Predictions of a model fitted to DFT for real and hypothetical materials (not simulated directly).

[an ML model of the study of adsorption in HSE06 (starting from r2SCAN's structures)] (0001) hexagonal Mg3Ta4V8Se24 surface in P63/mmc: E_ads(O) from HSE06 = -0.69 eV
[ML-RPBE] (001) tetragonal LiNi2H3 surface in I4/mmm: E_ads(H) from RPBE = 0.04 eV
[ML-BEEF-vdW, on RPBE's structures] (01-12) rhombohedral Mg5Rh2 surface in R-3m: BEEF-vdW hydrogen adsorption energy E_ads = -0.42 eV
[an ML model of the study of adsorption in HSE06+D4 (starting from r2SCAN's structures)] (11-23) rhombohedral Ta2PSe2 surface in R-3m: ΔE_ads of H (HSE06-D4) = -0.12 eV
[ML-RPBE] CrAl4C4 in P21/m, (20-1) surface: E_ads(O) from RPBE = -0.61 eV
[ML-RPBE] Cs2PbC14Bi6 in P1, (100) surface: E_ads(N) from RPBE = 1.28 eV
[ML-RPBE] (20-21) hexagonal YCu2Al3 surface in P6/mmm: OH adsorption energy (RPBE) = -1.44 eV
[ML-RPBE] (111) cubic Mn4P5S4 surface in F-43m: E_ads(H) from RPBE = -0.26 eV
[ML-BEEF-vdW, on RPBE's structures] (511) orthorhombic La6Mg5In surface in Cmmm: BEEF-vdW oxygen adsorption energy E_ads = -3.06 eV
[an ML model of the study of adsorption in HSE06+D4 (starting from r2SCAN's structures)] (101) orthorhombic CaGe3In2 surface in Pnma: ΔE_ads of N (HSE06-D4) = 0.09 eV
[ML-RPBE] (010) monoclinic MgPd2Ga2 surface in C2/c: E_ads(H) from RPBE = 0.02 eV
[ML-RPBE] (001) orthorhombic UMn5P3 surface in Pnma: E_ads(H) from RPBE = -0.68 eV